Machine-learning estimates for real and hypothetical materials (not simulated directly).

Sn (100)/MgB-ended MgB2 (10−14) interface
functional: ML-r2SCAN+rVV10
spacing: 1.90 Å

Ag2La8Mg (No. 12)
functional: ML-r2SCAN
volume: 32.6 Å³ per atom

Ge2LaMgTa5 (No. 8)
functional: ML-r2SCAN
interband ε2 (0.5 eV): 63

Sc7VI12 (R-3)
functional: ML-r2SCAN+rVV10
states at the Fermi level: 0.350 per eV per atom

Ba3Cu2In3 (No. 189)
functional: ML-r2SCAN
interband ε2 (1.5 eV): 17.0

Ba3O20Ru4Sr9 (No. 160)
functional: ML-r2SCAN
density: 5.83 g/cm³

CuFe4O16Sb2SrW (No. 15)
functional: ML-r2SCAN
Curie Weiss temperature: -516 K

C12H17ClO3 (P-1)
functional: ML-PBE0, of the electrons alone, at long wavelengths
refractive index: 1.563